Properties predicted by machine learning for real and hypothetical materials (not first-principles results):

At the ML-r2SCAN meta-GGA level, a crystalline Ta3HfN4 electrode on a-Al2O3 (remark: a learned potential made the glass) shows an unrelaxed W_ad of 1.04 J/m^2. According to ML-r2SCAN+rVV10, the Ca3VN3(010) (Cmcm)/GeSb2Te4(0001) (R-3m) interface (remark: this method failed a lab check) has a work of separation of 0.65 J/m^2. According to ML-r2SCAN+rVV10 with HSE06 band edges, monolayer GaS on As(0001) (remark: this method failed a lab check) has a Schottky barrier height for electrons of 0.76 eV. According to ML-r2SCAN+rVV10 with HSE06 band edges, ZnTe(110) (F-43m) on a Nd2O3(01-11) (P-3m1) substrate (remark: 4f levels left out) has an E_v(film) - E_v(substrate) of 1.98 eV. According to ML-r2SCAN meta-GGA, YPt2Ga (P63/mmc) has a ħω_p of 4.96 eV. At the ML-r2SCAN+rVV10 level, triclinic barium nickel tin fluoride (BaNiSn2F8) (P-1) shows an estimated energy band gap of 2.92 eV. According to ML-r2SCAN with HSE06's shift, amorphous Si0.64As0.2Ga0.16 (remark: a learned potential made the glass; this method failed a lab check) has an estimated E_Tauc of 1.29 eV. At the ML-r2SCAN meta-GGA level, tetragonal Co3Ga4Sb2O12 (P42/mbc) (T/K = 300) shows an isotopically pure lattice thermal conductivity of 4.9 W/m-K. According to ML-HSE06 hybrid DFT, N on Se's site in Ag2SnSe2S (Cmc21) (remark: further charges may be stable) has a (0/1−) charge transition level above the VBM of 0.42 eV. At the ML-r2SCAN meta-GGA level, the (100) surface of cubic intermetallic ThCo2Sn (Fm-3m) shows a surface energy γ of 1.32 J/m^2. According to ML-DD-RSH-CAM, Br_{O} in orthorhombic Sc3O4Br (Cmcm) (remark: further charges may be stable) has a (0/1−) charge transition level above the VBM of 6.09 eV. At the ML-r2SCAN meta-GGA level, Mg7NbGe2N9 (P21/m) shows a static dielectric constant ε_0 of 21.3. According to an ML model of the study of a defect (r2SCAN, against HSE06's band edges, with one trapped carrier's self-interaction removed), Al_{Ge} in trigonal Ge3In4 (P31c) (remark: further charges may be stable) has an E_form (mid-gap Fermi level, growth conditions favoring the defect) of 0.50 eV. According to ML-r2SCAN+rVV10 with HSE06 band edges, the interface between W(110) and WO3(001) has a Schottky barrier height for electrons of 0.04 eV. At the ML-HSE06 with spin–orbit coupling level, In0.75Al0.25As/GaAs0.25Sb0.75 on AlAs0.3125Sb0.6875(110) (remark: this method failed a lab check) shows an E_c(second layer) - E_c(first layer) of 0.38 eV. At the ML-r2SCAN+rVV10 level, the (110) surface of Ni2Mn2Hf5Au9 (Immm) shows a surface energy γ of 1.75 J/m^2. At the ML-r2SCAN meta-GGA level, cubic sodium copper hydride (Na6CuH8) (Fm-3m) shows a formation enthalpy of -0.16 eV/atom. At the ML-r2SCAN+rVV10 level, amorphous Se0.43Sb0.4As0.17 (remark: a learned potential made the glass) shows a mass density ρ_m of 5.29 g/cc. At the ML-r2SCAN+rVV10 level, monolayer WSSe (S side down) on Zn(0001) shows a work per unit area to rigidly separate the interface of 0.45 J/m^2. At the ML-r2SCAN+rVV10 with HSE06 band edges level, P6/mmm LaZn5(0001) on P-3m1 CaMg2Sb2(0001) (remark: this method failed a lab check) shows a Schottky barrier height for electrons of 0.61 eV. At the ML-r2SCAN+D3 level, amorphous Se0.73Si0.23Ge0.04 (remark: a learned potential made the glass) shows an estimated E_g excluding tail states of 2.08 eV. At the ML-r2SCAN+rVV10 with HSE06 band edges level, Ta3I7(110) (Cmce) on a Si(111) (Fd-3m) substrate, lattice match 3 shows an E_v(film) - E_v(substrate) of -0.19 eV. At the ML-r2SCAN with HSE06's shift level, amorphous Fe48Si31Ti21 oxide (remark: a learned potential made the glass; this method failed a lab check) shows an estimated E_Tauc of 4.26 eV. According to ML-r2SCAN meta-GGA, InH2P3O10 (P21/c) has an effective mass of electrons of 0.57 m_0. According to ML-r2SCAN meta-GGA, tetragonal barium tin nitride (Ba2SnN2) (P42/mbc) has a shear modulus of elasticity of 25.4 GPa. According to ML-r2SCAN meta-GGA, Ge and V on each other's sites in VGe2 (Fddd) (charge: 0) has an energy cost of swapping two nearby atoms of 3.19 eV. At the ML-r2SCAN meta-GGA level, V_{O}⁰ in trigonal ordered Rb1.5Na0.5CrO4 (P-3m1) (O-rich) shows a ΔE_f of 3.85 eV. At the ML-r2SCAN+rVV10 with HSE06 band edges level, Tl on S's site in TlLaSiS4 (P21) (remark: further charges may be stable) shows a (0/1−) charge transition level above the VBM of 2.36 eV. According to ML-r2SCAN meta-GGA, Ta6Ag2PPt2W5 (P2) has a K_0 of 238 GPa. At the ML-HSE06 hybrid DFT level, Y5Ni2Ag (I4/mcm) shows an estimated energy band gap of 0.00 eV. According to ML-r2SCAN with HSE06 band edges, N_{S} in orthorhombic strontium thioaluminate (Fddd) (remark: further charges may be stable) has a (0/1−) charge transition level above the VBM of 1.43 eV. According to ML-r2SCAN meta-GGA, the (010) surface of Ba3MgSi3 (Cmcm) has a work function φ of 1.77 eV.